Machine-learning estimates, not calculations

| Compound | Symmetry | Case | Functional | Remark | Result |
|---|---|---|---|---|---|
| baddeleyite-type HfO2 | - | defect pair of Li at the Hf position and Ti at the Hf position | ML-HSE | shallow levels aren't counted | charge-state transition level (+1/0) referenced to the VBM 0.67 eV |
| Hf1 O4 Zr1 | Pc | defect pair of Zn at the Hf position and a missing Zr atom, ordered alloy | surrogate HSE | shallow levels aren't counted | charge-state transition level (−4/−6) referenced to the VBM 2.35 eV |
| 4H-SiC | - | defect pair of Sn at the Si position and interstitial Si | ML-predicted HSE | shallow levels aren't counted | charge-state transition level (+2/+1) referenced to the VBM 2.06 eV |